ML-r2SCAN gives monoclinic Tl2Zn6GeW3O18 in P2_1 a direction-averaged phonon thermal conductivity of the isotopically pure crystal at 300 K from the Boltzmann transport equation with r2SCAN of 0.67 W m⁻¹ K⁻¹. ML-r2SCAN predicts that the (001) surface of tetragonal Ca5Zn4Al in P4/mmm has a work function φ of 3.49 eV. ML-r2SCAN+D3 gives amorphous GaGeSiSe (atomic ratio Ga:Ge:Si:Se = 12:14:21:53) (remark: a learned potential made the glass) an E_form of -0.32 eV/atom. ML-r2SCAN+rVV10 predicts that amorphous Te20.5Ta11O68.5 (remark: a learned potential made the glass) has a mass density (ρ) of 6.23 g/cm3. ML-r2SCAN gives the (010) surface of orthorhombic SrLa5Ag6 in Cmmm a work function φ of 2.76 eV. ML-r2SCAN with HSE06's shift predicts that amorphous Zr73Si27 oxynitride with 31% N (remark: a learned potential made the glass; this method failed a lab check) has a predicted Tauc gap of 3.63 eV. ML-r2SCAN with HSE06 band edges gives a N_O center in orthorhombic PbCaO2 in Pmc2_1 (remark: further charges may be stable) an acceptor level (0/-1) above E_v of 1.12 eV. ML-r2SCAN+rVV10 gives Cu3Au(111) on Ca-ended CaTiO3(010) (orthorhombic perovskite structure) (remark: this method failed a lab check) a reversible work per unit area to separate the interface into two free surfaces of 0.92 J m-2. ML-HSE06 predicts that rhombohedral La2BiIrO6 in R-3 has a predicted band gap of 2.74 eV. ML-r2SCAN gives LaSmY4Cl2O8 in P-1 (at 300 K) an isotopically pure κ_ph of 3.7 W m⁻¹ K⁻¹. ML-r2SCAN+rVV10 with HSE06 band edges gives a Fm-3m BaF2(110)/F-43m AlAs(110) junction a valence band step from AlAs to BaF2 of -5.46 eV. ML-r2SCAN predicts that the (331) surface of cubic ScNb2Mn in Fm-3m has an E_surf of 1.65 J m-2.